Values estimated by a neural network

ML-r2SCAN with HSE06 band edges gives 3C-SiC(001) covered by NiAs2 (remark: this method failed a lab check) an electron Schottky barrier of 0.58 eV.
ML-r2SCAN with HSE06 band edges gives InGaAs2(001) covered by ErPt2 (remark: this method failed a lab check; 4f levels left out) an electron Schottky barrier of -0.24 eV.
ML-r2SCAN with HSE06 band edges predicts that HfN on Si(111) (remark: this method failed a lab check) has an electron Schottky barrier of 0.51 eV.
ML-r2SCAN with HSE06 band edges predicts that 3C-SiC(001) covered by YAs (remark: this method failed a lab check) has an electron Schottky barrier of 0.55 eV.
ML-r2SCAN with HSE06 band edges gives Au3Cu on CdS(000-1) (remark: this method failed a lab check) an electron Schottky barrier of 0.51 eV.
ML-r2SCAN with HSE06 band edges predicts that Ti4P3 on diamond(001) (remark: this method failed a lab check) has an electron Schottky barrier of 3.95 eV.
ML-r2SCAN with HSE06 band edges predicts that YSn3 on GaN(000-1) (remark: this method failed a lab check) has an electron Schottky barrier of 0.49 eV.
ML-r2SCAN with HSE06 band edges gives CuAl on AlGaAs2(001) (remark: this method failed a lab check) an electron Schottky barrier of 0.88 eV.